Mg2IrIn [No. 216]; ML-DFT-r2SCAN; ω_p 6.48 eV
TiNbRu2 [No. 156]; ML-DFT-r2SCAN; ω_p 3.70 eV
Ca2Fe15Al2 [R-3m]; ML-DFT-r2SCAN; ω_p 3.27 eV
Sr6In2Ga [Fmmm]; ML-DFT-r2SCAN; ω_p 2.99 eV
Sr2Pt3As3 [Immm]; ML-DFT-r2SCAN; ω_p 3.16 eV
Pr2Co2Cu [No. 71]; ML-DFT-r2SCAN; ω_p 2.57 eV
TaPt3W2Mo6 [No. 71]; ML-DFT-r2SCAN; ω_p 4.26 eV
ZrAgZn2 [No. 194]; ML-DFT-r2SCAN; ω_p 3.76 eV
Ni9TaAs2 [No. 123]; ML-DFT-r2SCAN; ω_p 2.59 eV
Sr2Sn3Bi [No. 47]; ML-DFT-r2SCAN; ω_p 4.63 eV
Zr40CdFe16Au7 [No. 189]; ML-DFT-r2SCAN; ω_p 1.71 eV
Ba3Pd6B4P2 [No. 71]; ML-DFT-r2SCAN; ω_p 2.67 eV
Sr10Gd8MnFe [No. 123]; ML-DFT-r2SCAN; ω_p 1.51 eV
CeRu3B2 [P6/mmm]; ML-DFT-r2SCAN; ω_p 3.76 eV
Ag3(O2)F2 [No. 12]; ML-DFT-r2SCAN; ω_p 1.55 eV
K3RbNb20S32 [No. 12]; ML-DFT-r2SCAN; ω_p 1.34 eV